Surrogate-model predictions

[ML-r²SCAN+rVV10] P-62m Pd2Ge(11-21) on P63/mmc Ti3Al(10-10): ideal work of separation = 3.72 J m-2
[ML-r²SCAN+rVV10] ScGe2(021)/ZrSi2(010): ideal work of separation = 2.87 J m-2
[ML-r²SCAN+rVV10] Na(110)/molybdenum disilicide-type MoSi2(110) stack (remark: this method has passed no lab check, and failed one on pairs that react): ideal work of separation = 1.2 J m-2
[ML-r²SCAN+rVV10] P6/mmm YbSi2(10-11) on P63/mmc MoTe2(0001) (remark: this method failed a lab check: work of separation): ideal work of separation = 0.51 J m-2
[ML-r²SCAN+rVV10] Bi2Ru2O7(111)/K(111): ideal work of separation = 1.72 J m-2
[ML-r²SCAN+rVV10] Na(110)/Al(111): ideal work of separation = 0.88 J m-2
[ML-r²SCAN+rVV10] Pnma ZrGe(110) on Cmcm ZrSi(010): ideal work of separation = 2.28 J m-2
[ML-r²SCAN+rVV10] V3B2(201)/NbAu2(11-20): ideal work of separation = 4.44 J m-2
[ML-r²SCAN+rVV10] I4/mmm NbPd3(101) on Fm-3m BaF2(111) (remark: this method failed a lab check: work of separation): ideal work of separation = 1.11 J m-2
[ML-r²SCAN+rVV10] ScS(100)/ZrS(001): ideal work of separation = 0.99 J m-2
[ML-r²SCAN+rVV10] CoB(210)/tetragonal HfO2(001) (remark: this method failed a lab check: work of separation): ideal work of separation = 1.11 J m-2
[ML-r²SCAN+rVV10] PtAl(100)/NbRh3(100): ideal work of separation = 3.82 J m-2